ML estimates (not simulated directly).

intermetallic LaPtTi11 [No. 12] was studied in ML-DFT (r2SCAN), where its formation enthalpy with spin-orbit coupling equals -0.18 eV per atom.

intermetallic La4Ag5Au2 [No. 10] was studied in ML-DFT (r2SCAN), where its stiffness matrix element C33 equals 85 GPa.